# A fitted model's guesses for real and hypothetical materials (not calculations)

ML-DFT (r2SCAN) predicts that cubic Ni4GeSiO8(210) surface (F-43m) has a specific surface energy of 1.83 J/m^2. ML-DFT (r2SCAN) gives orthorhombic β-lithium aluminate a shear modulus μ of 63 GPa. ML-HSE06 + SOC predicts that the GaAsSb (Sb fraction 0.9375)–InGaSb (In fraction 0.4375) heterointerface grown on GaAs0.9375P0.0625(001) (remark: this method failed a lab check) has a band offset CBM(second layer) − CBM(first layer) of -0.25 eV. ML-r2SCAN+rVV10 gives Al0.54Si0.25La0.21O1.62 glass (remark: a learned potential made the glass) a Young modulus of 98 GPa.